ML estimates for real and hypothetical materials

ML-DFT (r2SCAN) predicts that amorphous Ga0.43In0.35Sn0.22O1.61 (remark: a learned potential made the glass) has a static relative permittivity εr of 14.1.
ML-DFT (r2SCAN) gives amorphous P41La37Hf22 oxynitride with 8% N (remark: a learned potential made the glass) a static relative permittivity εr of 14.2.
ML-DFT (r2SCAN) predicts that amorphous Si0.85Mg0.12Zr0.03O1.88 (remark: a learned potential made the glass) has a static relative permittivity εr of 4.62.
ML-DFT (r2SCAN) gives amorphous Sc63Hf37 oxide (remark: a learned potential made the glass) a static relative permittivity εr of 20.2.